Machine-learning estimates, not calculations

Formula, Method, Remark, Work of separation [J/m²]
cubic AgCl(100) on top of rhombohedral NaLuS2(10-14), estimated r2SCAN+rVV10, -, 1.05
cubic Cu(100) on top of cubic HoN(100), estimated r2SCAN+rVV10, this method failed a lab check: work of separation, 1.76
cubic Nb(100) on top of cubic BaSnO3(100), estimated r2SCAN+rVV10, this method failed a lab check: work of separation, 2.98
P63/mmc La(0001) on I41md NbP(103), estimated r2SCAN+rVV10, -, 2.92